Machine-learning estimates, not calculations

Formula, Symmetry, Case, Theory, Result
HfO2, Pca21, Sc on Hf's site next to Ta on Hf's site, ML-predicted HSE06, "energy lowering upon pairing, Sc_Hf(-1) + Ta_Hf(0) → Sc_Hf–Ta_Hf(-1) 0.08 eV"
c-In2O3, -, Sn-on-In substitution and Ca on the In sublattice side by side, ML-estimated HSE06, binding energy (attraction positive) for Ca_In(0) + Sn_In(+1) → Ca_In–Sn_In(+1) 0.22 eV
wurtzite ZnO, -, complex of F in place of one O atom and P substituting for Zn, ML-predicted HSE06, complex binding energy with E_F at the valence band's top -1.46 eV
HfZrO4, Pc, "substitutional Al on the Hf site with an interstitial F atom as its nearest neighbour, an ordered alloy", ML-predicted HSE06, binding energy for Al_Hf(0) + F_i(0) → Al_Hf–F_i(0) 1.48 eV
rhombohedral perovskite LaAlO3, -, single Cl interstitial immediately neighbouring one P atom in place of a host La atom, estimated HSE06, pair binding energy (P_La(0) + Cl_i(-1) → P_La–Cl_i(-1)) 1.69 eV
rutile TiO2, P42/mnm, single C atom replacing O with Ga substituting for Ti as its nearest neighbour, ML-HSE06, charge-conserving binding energy for C_O(-2) + Ga_Ti(-1) → C_O–Ga_Ti(-3) 0.02 eV
β-Si3N4, -, one Ta atom in place of a host Si atom next to Fe substituting for Si, surrogate HSE06, fixed-charge binding energy (q = -2) 0.85 eV
ZrSiO4, I41/amd, 1NN complex of Li at an interstitial site with substitutional Re on the Zr site, ML-HSE06, binding energy with pair and constituents neutral 1.57 eV
wurtzite GaN, -, nearest-neighbor pair of a F_i interstitial and silicon replacing a nitrogen atom, surrogate HSE06, stabilization energy of the pair in Si_N(-1) + F_i(-1) → Si_N–F_i(-2) -0.12 eV
rock-salt MgO, -, lanthanum replacing a magnesium atom paired with a zirconium atom occupying a magnesium site, ML-estimated HSE06, binding energy for La_Mg(+1) + Zr_Mg(+1) → La_Mg–Zr_Mg(+2) -0.32 eV
"SiGe, ordered as zinc blende (the real alloy is random)", -, C_Si substitutional defect directly beside one Mg atom in place of a host Ge atom, ML-estimated HSE06, binding energy of the complex formed via C_Si(0) + Mg_Ge(0) → C_Si–Mg_Ge(0) 0.83 eV
diamond cubic Si, -, Ag on Si's site next to interstitial Li, ML-HSE06, energy released by the reaction Ag_Si(-1) + Li_i(+1) → Ag_Si–Li_i(0) 0.85 eV